Properties predicted by machine learning for real and hypothetical materials.

When Hf dissolved in W at 600 K is calculated with ML-r2SCAN meta-GGA, the free energy of segregation to grain boundaries is -0.66 eV.
When Ti dissolved in Rh at 600 K is calculated with ML-r2SCAN meta-GGA, the free energy of segregation to grain boundaries is -0.16 eV.
We ran ML-r2SCAN meta-GGA on Pb in Ag at 900 K and found that its free energy of segregation to grain boundaries is -0.27 eV.
When Sb in Mo at 600 K is calculated with ML-r2SCAN meta-GGA, the free energy of segregation to grain boundaries is -1.13 eV.
When Y-doped hcp-Co at 600 K is calculated with ML-r2SCAN meta-GGA, the free energy of segregation to grain boundaries is -1.37 eV.
We ran ML-r2SCAN meta-GGA on K dissolved in Ni at 450 K and found that its free energy of segregation to grain boundaries is -2.03 eV.
When Tc dissolved in W at 600 K is calculated with ML-r2SCAN meta-GGA, the free energy of segregation to grain boundaries is -0.63 eV.
When Be dissolved in Al at 650 K is calculated with ML-r2SCAN meta-GGA, the free energy of segregation to grain boundaries is -0.37 eV.
We ran ML-r2SCAN meta-GGA on F in Ni at 400 K and found that its free energy of segregation to grain boundaries is -1.49 eV.
We ran ML-r2SCAN meta-GGA on P dissolved in Cu at 550 K and found that its free energy of segregation to grain boundaries is -0.87 eV.
When Ni dissolved in Rh at 600 K is calculated with ML-r2SCAN meta-GGA, the free energy of segregation to grain boundaries is -0.20 eV.
When O dissolved in Mo at 700 K is calculated with ML-r2SCAN meta-GGA, the free energy of segregation to grain boundaries is -2.66 eV.